Every entry in this file is a machine-learned estimate of what the listed functional would return, not a calculated or measured result. Some random noise has been added.

Turning to the P_Ge substitutional defect sitting between the ZrSi2 (C49) film and the Ge(001) surface (remark: an idealized interface), the surrogate r2SCAN bulk-to-interface segregation energy amounts to about -1.96 eV.
For a system consisting of S on the Se sublattice directly beside a single Te atom replacing Se in monolayer MoSe2, the surrogate HSE06 pair binding energy (neutral charge states, negative if unbound) is about 0.7 eV.
In surrogate r2SCAN, the dopant segregation energy (best interface site relative to the semiconductor interior, negative if the interface is preferred) associated with substitutional B at the plane of contact between Be (hcp) and Si(110) (remark: an idealized interface) is about -1.2 eV.
The table lists the surrogate HSE06 complex binding energy (sum of the two neutral formation energies minus that of the neutral pair) for bulk 2H-WSe2 containing substitutional O on the Se site and one P atom in place of a host Se atom as nearest neighbours as 0.3 eV.
Next is interstitial Sc at the interface of NbNi3 (relaxed from COD 1522733) on Si(001) (remark: an idealized interface), where surrogate r2SCAN puts the interfacial segregation energy (energy at the preferred interface site, taking the semiconductor interior as zero) at -2.7 eV.
With the surrogate r2SCAN+rVV10 functional, the relaxed separation work for the interface between Ni(001) and TiO2(110) (rutile structure) containing 3/4 ML of O (remark: this method failed a lab check: a work of adhesion's change between two substrates) works out to 0.73 J/m2.
Here the capture energy (drop in energy on adding one neutral interstitial to the neutral cluster) for a single Au interstitial attached to the Si2V cluster in germanium is given by surrogate HSE06 as 5.0 eV.
Method: surrogate r2SCAN; property: dopant segregation energy (positive if the dopant prefers the semiconductor interior to every interface site); structure: the S_i defect at the buried interface of Nb-covered Si(001) (remark: an idealized interface); value: -2.06 eV.
